Machine-learning estimates, not calculations

compound; case; theory; remark; result
polar orthorhombic HfO2; N substituting for O directly beside Se at a site normally held by O; ML-estimated HSE06; -; binding energy (positive if they attract) (N_O(-1) + Se_O(0) → N_O–Se_O(-1)) 0.13 eV
silicon; one Cu atom in an interstitial position with the C interstitial as its nearest neighbour; ML-HSE06; -; pair binding energy at total charge -1 1.61 eV
4H-SiC; Mn_i interstitial beside a C interstitial; ML-HSE06; shallow levels aren't counted; position of the 0/-1 level above the VBM 2.5 eV
wurtzite AlN; Li interstitial adjacent to one Ti atom in place of a host Al atom; surrogate HSE06; shallow levels aren't counted; position of the +2/+1 level above the VBM 2.8 eV
wurtzite GaN; C on Ga's site next to interstitial Na; estimated HSE06; -; binding energy of the pair in charge state 0 0.99 eV